SrBiO3(010)/MgSe(100)
functional: ML-r2SCAN+rVV10
remark: this method failed a lab check
work of separation W_sep: 1.2 J/m²

BaMoO4(001)/PtP2(100)
functional: ML-r2SCAN+rVV10
remark: this method failed a lab check
work of separation W_sep: 0.8 J/m²

AlInAs2(100) [zincblende (110)]/SiGe(110)
functional: ML-r2SCAN+rVV10
remark: this method failed a lab check
work of separation W_sep: 2.2 J/m²

Pm-3n Mo3Ge(100) on Cmcm Pd3S(001)
functional: ML-r2SCAN+rVV10
remark: this method failed a lab check
work of separation W_sep: 3.8 J/m²